# Estimates from a network trained on simulations for known or invented materials (not first-principles results)

According to ML-HSE, Cs2NaCoF6 [C2/m] has an estimated band-gap energy of 4.07 eV.
At the ML-HSE level, In2SiSe [P6/mmm, hexagonal] shows an estimated band-gap energy of 0.41 eV.
At the ML-HSE06+D3 level, MgPb2O5 [Cc, monoclinic] shows an estimated band-gap energy of 1.50 eV.
According to ML-HSE, ScBe4C2N [R-3m] has an estimated band-gap energy of 0.89 eV.
At the ML-HSE level, TaLi2RbSe4 [Ama2, orthorhombic] shows an estimated band-gap energy of 3.03 eV.
At the ML-HSE level, Pb6O10As3F [Pbcm, orthorhombic] shows an estimated band-gap energy of 3.71 eV.
At the ML-HSE level, GdKSi2Te4Se2 [Pmna, orthorhombic] shows an estimated band-gap energy of 1.97 eV.
At the ML-HSE level, Mo2NiSr3O9 [P-3m1, trigonal] shows an estimated band-gap energy of 0.88 eV.
At the ML-HSE level, NbIrPd6S8 [P-42m, tetragonal] shows an estimated band-gap energy of 0.00 eV.
According to ML-HSE, MgAsH [C2, monoclinic] has an estimated band-gap energy of 2.14 eV.
At the ML-HSE level, Ir10In3Cr3S24 [C2/c, monoclinic] shows an estimated band-gap energy of 0.62 eV.
At the ML-HSE level, InSi2Ge2N [P63mc] shows an estimated band-gap energy of 0.43 eV.
At the ML-GW (G0W0 from r2SCAN) level, Mg6Hf18Ba3Rb3P2N29 [P312, trigonal] shows an estimated band-gap energy of 1.62 eV.
At the ML-HSE level, Cs8H5F3 [R-3m, rhombohedral] shows an estimated band-gap energy of 3.64 eV.
At the ML-HSE level, V2TaLi3O6F6 [P-62c, hexagonal] shows an estimated band-gap energy of 4.45 eV.
At the ML-HSE level, Zr3InN2 [P63/mmc, hexagonal] shows an estimated band-gap energy of 0.00 eV.
According to ML-HSE, IrBeMgHfSe6 [C2/m, monoclinic] has an estimated band-gap energy of 0.17 eV.
According to ML-HSE, ZrTiTaWN5 [P1] has an estimated band-gap energy of 0.04 eV.
According to ML-HSE, SnGdO4 [C2/c, monoclinic] has an estimated band-gap energy of 3.31 eV.
At the ML-HSE level, NaBaAsTe3 [P-3] shows an estimated band-gap energy of 1.73 eV.
At the ML-HSE level, CsAg2VSeS3 [P-1] shows an estimated band-gap energy of 1.80 eV.
According to ML-HSE, Li6Pa2SnGe3S12 [P-3] has an estimated band-gap energy of 1.79 eV.
According to ML-HSE, Nb2YCaO4 [P2/m, monoclinic] has an estimated band-gap energy of 0.00 eV.
According to ML-HSE, Sr3Na4As4 [Immm, orthorhombic] has an estimated band-gap energy of 0.49 eV.